Surrogate-model predictions

We ran ML-estimated r2SCAN+rVV10 on cubic FeCo(110) with an orthorhombic YGe(001) overlayer and found that its ideal work of separation (W_sep) is 2.65 J m⁻². When tetragonal ThOTe(001) with a bcc Li(110) overlayer is calculated with ML-estimated r2SCAN+rVV10 (remark: this method failed a lab check: work of separation), the ideal work of separation (W_sep) is 1.24 J m⁻². When Pm-3m PrMg(110) on Im-3m Na(110) is calculated with ML-estimated r2SCAN+rVV10, the ideal work of separation (W_sep) is 0.77 J m⁻². When Pm-3m PdCu3(111) on Pm-3m TiRe(111) is calculated with ML-estimated r2SCAN+rVV10, the ideal work of separation (W_sep) is 3.93 J m⁻². We ran ML-estimated r2SCAN+rVV10 on hexagonal LaZn5(10-10) with a rhombohedral Zr3O(10-11) overlayer and found that its ideal work of separation (W_sep) is 2.85 J m⁻². We ran ML-estimated r2SCAN+rVV10 on cubic Ti2C(110) with a cubic AuZn(110) overlayer and found that its ideal work of separation (W_sep) is 3.79 J m⁻². We ran ML-estimated r2SCAN+rVV10 on cubic Li2Se(110) with a cubic YIr2(110) overlayer (remark: this method failed a lab check: work of separation) and found that its ideal work of separation (W_sep) is 1.57 J m⁻². We ran ML-estimated r2SCAN+rVV10 on cubic ScPdSb(110) with a β-Ba2TiO4(001) overlayer and found that its ideal work of separation (W_sep) is 1.09 J m⁻². When CsCl-type TbZn(110) with a tetragonal NbPd3(112) overlayer is calculated with ML-estimated r2SCAN+rVV10, the ideal work of separation (W_sep) is 3.29 J m⁻². We ran ML-estimated r2SCAN+rVV10 on α-MoGe2(001) with a body-centered tetragonal In(001) overlayer and found that its ideal work of separation (W_sep) is 2.5 J m⁻². When hexagonal Tc(0001) with an orthorhombic Cu2GeTe3(121) overlayer is calculated with ML-estimated r2SCAN+rVV10, the ideal work of separation (W_sep) is 2.43 J m⁻². When Im-3m Nb(111) on P63/mmc BN(0001) is calculated with ML-estimated r2SCAN+rVV10 (remark: this method failed a lab check: work of separation), the ideal work of separation (W_sep) is 0.57 J m⁻².